Surrogate-model predictions

Pt2Si(101) (I4/mmm) with a PtGe(001) (Pnma) overlayer / ML-estimated r2SCAN+rVV10 / ideal work of separation (W_sep) 2.41 J/m^2
Sr2Ge(100) (Pnma) with a Ti(10-11) (P63/mmc) overlayer / ML-estimated r2SCAN+rVV10 (remark: this method failed a lab check: work of separation) / ideal work of separation (W_sep) 1.68 J/m^2
AgGaSe2(101) (I-42d) with a FeB(110) (Pnma) overlayer / ML-estimated r2SCAN+rVV10 (remark: this method failed a lab check: work of separation) / ideal work of separation (W_sep) 1.39 J/m^2
WTe2(001) (Pmn21) with a SrSn2As2(0001) (R-3m) overlayer / ML-estimated r2SCAN+rVV10 / ideal work of separation (W_sep) 0.32 J/m^2
R-3c AlF3(0001) on R-3m RbLuSe2(10-14) / ML-estimated r2SCAN+rVV10 / ideal work of separation (W_sep) 0.49 J/m^2
VIr3(100) (Pm-3m) with a PtSn(10-10) (P63/mmc) overlayer / ML-estimated r2SCAN+rVV10 / ideal work of separation (W_sep) 3.22 J/m^2
ThNi2(0001) (P6/mmm) with a Nb3Se4(10-10) (P63/m) overlayer / ML-estimated r2SCAN+rVV10 / ideal work of separation (W_sep) 2.19 J/m^2
Y2Si2O7(010) (C2/m) with a Co2AlSi2(0001) (P-3m1) overlayer / ML-estimated r2SCAN+rVV10 (remark: this method failed a lab check: work of separation) / ideal work of separation (W_sep) 0.88 J/m^2